Learned estimates of DFT results for known or invented materials.

Calculations on a cubic BaZrO<sub>3</sub>(100)/orthorhombic BiCuS<sub>2</sub>(001) junction with ML-r2SCAN+rVV10 (remark: this method failed a lab check) yield a work of separation W<sub>sep</sub> of 0.69 J m⁻².
With ML-r2SCAN+rVV10, we obtain for a cubic Ta(110)/trigonal HfS<sub>2</sub>(0001) junction (remark: this method failed a lab check) a work of separation W<sub>sep</sub> of 1.99 J m⁻².
With ML-r2SCAN+rVV10, we obtain for an orthorhombic AlO<sub>2</sub>H(100)/tetragonal CdGeAs<sub>2</sub>(100) junction (remark: this method failed a lab check) a work of separation W<sub>sep</sub> of 0.37 J m⁻².
Calculations on Cmcm Pd3S(001) on P-3m1 Sb2Te(0001) with ML-r2SCAN+rVV10 (remark: this method failed a lab check) yield a work of separation W<sub>sep</sub> of 1.67 J m⁻².